## Fe38Co31B31 amorphous alloy
ML-r2SCAN meta-GGA results
remark: a learned potential made the glass
ΔE_form: 0.0 eV per atom

## a-Se44Sb23Te23Al10
ML-r2SCAN+rVV10 results
remark: a learned potential made the glass
ΔE_form: -0.3 eV per atom

## a-Sb49Si24Y23Ge4
ML-r2SCAN+rVV10 results
remark: a learned potential made the glass
ΔE_form: -0.3 eV per atom

## a-Ge37Sb28Te28Se7
ML-r2SCAN+rVV10 results
remark: a learned potential made the glass
ΔE_form: 0.1 eV per atom

## a-HfO2-Y2O3-ZrO2 (13.5 mol% ZrO2 and 12.4 mol% Y2O3, balance HfO2)
ML-r2SCAN+rVV10 results
remark: a learned potential made the glass
ΔE_form: -3.8 eV per atom

## amorphous In2O3/WO3-doped SnO2 (17.6 mol% In2O3 and 5.9 mol% WO3)
ML-r2SCAN+rVV10 results
remark: a learned potential made the glass
ΔE_form: -1.8 eV per atom

## amorphous W2Se56S42
ML-r2SCAN+rVV10 results
remark: a learned potential made the glass
ΔE_form: 0.1 eV per atom

## amorphous Hf59Mo35Zr6 oxide
ML-r2SCAN+rVV10 results
remark: a learned potential made the glass
ΔE_form: -3.2 eV per atom